Machine-learning estimates (not first-principles results)

Within ML-r²SCAN, ScHfAlSi2 (Imm2, orthorhombic) is found to have a spectral reflectance R(λ) at 650 nm of 52 %.

Within ML-r²SCAN, MnSc6Se3Te2 (C2/m, monoclinic) is found to have a spectral reflectance R(λ) at 650 nm of 37 %.

Y2FeZnN (P2, monoclinic) was studied in ML-r²SCAN, where its spectral reflectance R(λ) at 650 nm equals 49 %.

Within ML-r²SCAN, Ni6CuMg (P-6m2, hexagonal) is found to have a spectral reflectance R(λ) at 650 nm of 67 %.

Within ML-r2SCAN+U, YMnSr3 (Pnma, orthorhombic) is found to have a spectral reflectance R(λ) at 650 nm of 57 %.

Within ML-r²SCAN, Mg3AlB8 (P6/mmm, hexagonal) is found to have a spectral reflectance R(λ) at 650 nm of 55 %.

SrSn5B4Pd6Rh4 (P42/n) was studied in ML-r²SCAN, where its spectral reflectance R(λ) at 650 nm equals 52 %.

BaCoIn3 (Cmmm, orthorhombic) was studied in ML-r²SCAN, where its spectral reflectance R(λ) at 650 nm equals 54 %.

Within ML-r²SCAN, La8Ni3RhAu4 (R-3m, rhombohedral) is found to have a spectral reflectance R(λ) at 650 nm of 63 %.

Within ML-r²SCAN, La5Fe3In2 (I2_13, cubic) is found to have a spectral reflectance R(λ) at 650 nm of 56 %.

Sr2Y6Zn8Tc (P-6) was studied in ML-r²SCAN, where its spectral reflectance R(λ) at 650 nm equals 54 %.

Within ML-r2SCAN+rVV10, CaSnP (P4/nmm, tetragonal) is found to have a spectral reflectance R(λ) at 650 nm of 43 %.

La2Ni4Ge3Cu (P-4m2) was studied in ML-r²SCAN, where its spectral reflectance R(λ) at 650 nm equals 53 %.

Hf6Mg3Ga5Fe6N5 (Pmn21) was studied in ML-r²SCAN, where its spectral reflectance R(λ) at 650 nm equals 50 %.

Zr3RhS (Cmcm, orthorhombic) was studied in ML-r²SCAN, where its spectral reflectance R(λ) at 650 nm equals 58 %.

ZrAuNb (C2/m, monoclinic) was studied in ML-r²SCAN, where its spectral reflectance R(λ) at 650 nm equals 56 %.

Within ML-r²SCAN, MnN5P (P4/mmm, tetragonal) is found to have a spectral reflectance R(λ) at 650 nm of 30 %.

Within ML-r²SCAN, Zr6TiRh5 (Immm, orthorhombic) is found to have a spectral reflectance R(λ) at 650 nm of 62 %.

Co2Be3Al (P4/mmm, tetragonal) was studied in ML-r²SCAN, where its spectral reflectance R(λ) at 650 nm equals 54 %.

Ti6Ni2Ta (P2_1/c, monoclinic) was studied in ML-r²SCAN, where its spectral reflectance R(λ) at 650 nm equals 59 %.

PdPtSi2 (Pmc21) was studied in ML-r²SCAN, where its spectral reflectance R(λ) at 650 nm equals 43 %.

CrCo5P (P4/mmm, tetragonal) was studied in ML-r²SCAN, where its spectral reflectance R(λ) at 650 nm equals 64 %.

Sc18P4H3Se8S3 (P2/m, monoclinic) was studied in ML-r²SCAN, where its spectral reflectance R(λ) at 650 nm equals 35 %.

Sr3Pb4Sb2 (C2/m, monoclinic) was studied in ML-r2SCAN+rVV10, where its spectral reflectance R(λ) at 650 nm equals 49 %.

Within ML-r²SCAN, Y2Pt3AuSn4 (P-4m2, tetragonal) is found to have a spectral reflectance R(λ) at 650 nm of 51 %.

SrRh2Ge4 (Pnma, orthorhombic) was studied in ML-r²SCAN, where its spectral reflectance R(λ) at 650 nm equals 51 %.

Within ML-r2SCAN+rVV10, YSnSe (I4/mmm, tetragonal) is found to have a spectral reflectance R(λ) at 650 nm of 48 %.

ScAl2 (Cmcm) was studied in ML-r²SCAN, where its spectral reflectance R(λ) at 650 nm equals 57 %.

Y6BiAu2Se3 (C2/m) was studied in ML-r2SCAN+rVV10, where its spectral reflectance R(λ) at 650 nm equals 38 %.

Within ML-r²SCAN, ZrMoC2 (R-3m, rhombohedral) is found to have a spectral reflectance R(λ) at 650 nm of 52 %.

Sr5Pd6 (Immm) was studied in ML-r²SCAN, where its spectral reflectance R(λ) at 650 nm equals 50 %.

YAg2Ge2 (I4/mmm, tetragonal) was studied in ML-r²SCAN, where its spectral reflectance R(λ) at 650 nm equals 52 %.